According to ML-r2SCAN with HSE06 band edges, the ScGa₂/Si(111) metal-semiconductor junction, with Sb segregation (remark: this method failed a lab check) has an electron barrier of 0.17 eV. According to ML-r2SCAN+U, Ba₉F₄₀Mn₄Sr₃ [P2₁/m] has a shear modulus of 22.3 GPa. According to ML-HSE06, non-crystalline Ti₀.₄₆Sr₀.₂₇La₀.₁₇Si₀.₁O₁.₆₄₅ (remark: a learned potential made the glass) has an estimated gap with tail states of 4.61 eV. At the ML-r2SCAN level, a neutral missing La atom in La₃O₇Sb [P1̄] (lanthanum chemical potential at its upper limit) shows a formation energy of 12.68 eV. According to ML-r2SCAN, non-crystalline Ba₀.₇₅Si₀.₂₅O₁.₂₅ (remark: a learned potential made the glass) has a static dielectric constant of 15.1. At the ML-HSE06 with spin–orbit coupling level, an In₀.₀₆₂₅Al₀.₁₂₅Ga₀.₈₁₂₅N/InₓGa₁₋ₓN (x = 0.25) heterostructure, pseudomorphic on GaN(0001) (remark: this method failed a lab check) shows an electron barrier from the first layer into the second of -0.63 eV. At the ML-r2SCAN+rVV10 level, non-crystalline aluminum silicon oxynitride (Si/(Al+Si) = 0.49, N/(N+O) = 0.36) (remark: a learned potential made the glass) shows a formation energy of -2.34 eV/atom. At the ML-r2SCAN level, Ag₂BInSe₂Te₃ [P4̄] shows an estimated band gap of 0.59 eV. At the ML-r2SCAN level, the (010) surface of NpTaO5 [C2/c] shows an adsorption energy of O by r2SCAN of 2.40 eV. According to ML-HSE06 with spin–orbit coupling, a Si₁₋ₓGeₓ (x = 0.28125)/Al₀.₇₅Ga₀.₂₅As₀.₇₅P₀.₂₅ heterostructure, pseudomorphic on GaAs(001) (remark: this method failed a lab check) has a hole barrier from the first layer into the second of 0.57 eV. According to ML-HSE06+D3, O₇Ti₂W [C2/m] has an estimated band gap of 3.04 eV. According to ML-r2SCAN, a neutral Ni vacancy in Ni3Ga2 [R-3m] (Ni-rich) has a formation energy of 0.59 eV. At the ML model of the study of adsorption in HSE06+D4 (starting from r2SCAN's structures) level, the K₂O₁₈P₆Rb (110) surface [P4₂/mnm] shows an adsorption energy of OH by HSE06+D4 of 1.24 eV. According to ML-r2SCAN, CrNdS₃ [Pnma] (remark: without LO-TO splitting) has a highest zone-center phonon frequency of 370 cm-1. At the ML-r2SCAN level, a single rhodium impurity atom in Fe [P6₃/mmc] shows a heat of solution from its element of -0.22 eV. At the ML-r2SCAN+rVV10 level, Yb3Lu6Po8Bi4 [C2] shows an estimated band gap of 0.00 eV.